Ba1 Co2 F10 In1 (C2/c) | ML-r2SCAN+U and HSE06 | optical dielectric constant 2.53
Cr2UO6 (P42/mnm) | ML-r2SCAN and HSE06 | optical dielectric constant 5.40
Mg4 O3 S1 Se2 Zn2 (P1̄) | ML-r2SCAN meta-GGA | optical dielectric constant 4.56
As1 Ni4 O10 Sb1 Y1 (P2₁) | ML-HSE06 hybrid DFT | optical dielectric constant 4.61
Al3Ga9P4O28 (P-1) | ML-r2SCAN meta-GGA | high-frequency dielectric constant ε∞ (r2SCAN) 3.22
Bi2 O6 W1 (P1̄) | ML-HSE06 hybrid DFT | optical dielectric constant 5.42
As3 Br1 O12 Sr5 (P6₃/m) | ML-HSE06 hybrid DFT | optical dielectric constant 2.92
Er1 F12 Na2 Rb4 Tm1 (P1̄) | ML-HSE06 hybrid DFT | optical dielectric constant 1.98
RbInAl2Br8 (R-3) | ML-r2SCAN meta-GGA | high-frequency dielectric constant ε∞ (r2SCAN) 3.15
Ca1 Hg1 O2 (R3̄m) | ML-r2SCAN meta-GGA | optical dielectric constant 3.92
Sc9MnAl8Bi2O28 (P-1) | ML-r2SCANh | optical dielectric constant 4.27
PtO (P212121) | ML-r2SCAN meta-GGA | optical dielectric constant 15.0
Be12 Ge1 O9 S9 Ti2 (Pmn2₁) | ML-r2SCAN meta-GGA | optical dielectric constant 4.61
B6 Cd6 Cr1 O18 Y1 (R3̄) | ML-HSE06 hybrid DFT | optical dielectric constant 3.45
Li2MoS4 (P21/m) | ML-r2SCAN meta-GGA | high-frequency dielectric constant ε∞ (r2SCAN) 5.23
Ta2NbO8 (C2) | ML-HSE06 hybrid DFT | optical dielectric constant 4.71
ordered GeTe₀.₅S₀.₅ (R3̄m) | ML-r2SCAN meta-GGA | high-frequency dielectric constant ε∞ (r2SCAN) 29.1
B8 Ge6 Li2 O28 Sr3 (P3̄) | ML-HSE06 hybrid DFT | optical dielectric constant 2.84
C4 Mg1 O10 (P2₁) | ML-r2SCAN+U and HSE06 | optical dielectric constant 2.25
lithium thiocyanate (R3m) | ML-r2SCAN meta-GGA | high-frequency dielectric constant ε∞ (r2SCAN) 2.92
Ba2 Ca1 O13 Sr2 Ti3 (P3) | ML-r2SCANh | optical dielectric constant 3.85
C₂₀H₁₇N₃O₃ (P1) | ML-r2SCAN+rVV10 and HSE06 | optical dielectric constant 3.03
vanadium(II) phosphate (P2₁/c) | ML-r2SCAN meta-GGA | high-frequency dielectric constant ε∞ (r2SCAN) 3.31
Cu1 N1 P4 Si2 (I4̄2m) | ML-HSE06+D3 | optical dielectric constant 10.0